| Crystal | Functional | Remark | n-type Schottky barrier height [eV] |
|---|---|---|---|
| LaIr5/SiGe(110) | ML-r2SCAN with HSE06 band edges | this method failed a lab check | 0.7 |
| NiSb2 on GaN(000-1) | ML-r2SCAN with HSE06 band edges | this method failed a lab check | 1.2 |
| FeGe/Ge(111) | ML-r2SCAN with HSE06 band edges | this method failed a lab check | 0.6 |
| Y3Au2/ZnTe(001) | ML-r2SCAN with HSE06 band edges | this method failed a lab check | 0.7 |